Bi4Rh4O11S (P1) was studied in ML-r2SCAN, of the electrons alone, at long wavelengths, where its birefringence equals 0.19.
Within ML-r2SCAN+rVV10 shifted to the HSE06 gap, Br4CdCsK (P21/m) is found to have an α at 589 nm (direct transitions only) of 0 per μm.
Within ML-r2SCAN+rVV10, Pt(NH3)2(OH)Cl·H2O (P21/c) is found to have an elastic modulus c33 of 41 GPa.
Within ML-r²SCAN, Ca3MoS6 (P21/c) is found to have a predicted change in band gap per unit volumetric strain of 0.6 eV.